Predictions of a model fitted to DFT for materials that may not exist (not calculations)

double-layer Zr2AsTe2 by ML-r²SCAN+rVV10 (remark: this method failed a lab check) -> reversible work of separation per unit interface area 0.359 J/m^2
BaSi4O9 (space group P321) by ML-r2SCAN meta-GGA -> electronic dielectric constant 2.91
GeSe3 (010) surface (space group C2221) by ML-r²SCAN+rVV10 -> ionization potential 5.74 eV
ZrO2 (zirconium oxide) (space group C2/m), (40-1) surface by ML-r2SCAN meta-GGA -> surface formation energy 0.92 J/m^2
Si4H (01-12) surface (space group R-3m) by ML-r2SCAN meta-GGA -> ionization potential 4.99 eV
KSmCo4Cu2O12 (space group P-3m1) by ML-r²SCAN+U and HSE06 -> static relative permittivity 12.3
CeRu2In2 (space group I4/mmm) by ML-r2SCAN meta-GGA -> enthalpy of formation -0.28 eV atom⁻¹
non-crystalline 26.6In2O3·46.8GeO2·26.6SiO2 by ML-r²SCAN+rVV10 (remark: a learned potential made the glass) -> energy of formation ΔEf -2.01 eV atom⁻¹
scandium carbide (Sc4C3) (space group I-43d) by ML-r²SCAN, without spin-orbit coupling, over all directions -> electron effective mass m* 0.38 m0
RhAuBe2 intermetallic (space group Fm-3m), (110) surface by ML-DFT (PBEsol) -> surface formation energy 1.83 J/m^2
CsSb (cesium monoantimonide) (space group P21/c), at 300 K by ML-r2SCAN meta-GGA -> lattice thermal conductivity κ_pure of isotopically pure material 0.35 W/m-K
amorphous Sb27Se54Ba19 by ML-r²SCAN with HSE06's shift (remark: a learned potential made the glass; this method failed a lab check) -> estimated Eg (Tauc) 1.73 eV